Estimates for ideal, clean interfaces

ML-r2SCAN+rVV10 run on Hf3Ge(100) (P42/n) on a ZrS3(001) (P21/m) substrate (remark: this method failed a lab check: work of separation) finished: work of separation per unit area = 2.61 J m-2
ML-r2SCAN+rVV10 run on Ru(0001) (P63/mmc) on a NaLuS2(0001) (R-3m) substrate (remark: this method failed a lab check: work of separation) finished: work of separation per unit area = 0.64 J m-2
ML-r2SCAN+rVV10 run on Fm-3m LaN(100) on P63/mmc WS2(0001) finished: work of separation per unit area = 0.67 J m-2
ML-r2SCAN+rVV10 run on Fm-3m ZrC(100) on P63/mmc MoS2(0001) (remark: this method failed a lab check: work of separation) finished: work of separation per unit area = 0.58 J m-2
ML-r2SCAN+rVV10 run on I-42d CuInTe2(001) on I4/mmm Cs2HgO2(001) finished: work of separation per unit area = 0.37 J m-2
ML-r2SCAN+rVV10 run on LaNi2(111) (Fd-3m) on a Cu2CdSnTe4(001) (I-42m) substrate (remark: this method failed a lab check: work of separation) finished: work of separation per unit area = 2.09 J m-2
ML-r2SCAN+rVV10 run on P-3m1 Ti2O(0001) on P63/mmc Mo2GaC(0001) finished: work of separation per unit area = 5.87 J m-2
ML-r2SCAN+rVV10 run on TiSi(110) (Pnma) on a SnF3(110) (Fm-3m) substrate (remark: this method failed a lab check: work of separation) finished: work of separation per unit area = 1.52 J m-2